Machine-learning estimates, not calculations

Within ML-estimated r2SCAN+rVV10, Mo₃Al₂C(110) on top of CsPbF₃(110) (remark: this method failed a lab check: work of separation) is found to have a work of separation per unit area of 1.16 J/m2.
Within ML-estimated r2SCAN+rVV10, TaIr₃(111) on top of Mn₂Au(001) is found to have a work of separation per unit area of 4.11 J/m2.